Please note that all values here are machine-learned estimates of the indicated method's results, not actual calculations or measurements. Some random noise has been added.

The entry for a Pd–Sb defect pair (Pd_Ge–Sb_Ge) in zinc blende SiGe (compositionally ordered alloy) records the surrogate HSE06 association energy (isolated defects minus complex) for neutral pair from neutral constituents as 1.5 eV.
Surrogate HSE06 | a complex of fluorine at an interstitial site and gold at an interstitial site (F_i–Au_i) in germanium | Eb (neutral defects, energy cost of separating the pair) | 1.5 eV
Surrogate HSE06 total neutral-cluster binding energy for the dopant-decorated vacancy B2V in diamond cubic silicon (Fd-3m, No. 227): 1.5 eV.
Within surrogate HSE06, the binding energy for neutral pair from neutral constituents (energy released on pairing) for the Hf–Ru complex (Hf_{Ge}–Ru_{Si}) in zincblende SiGe (long-range-ordered alloy) comes to about 1.04 eV.
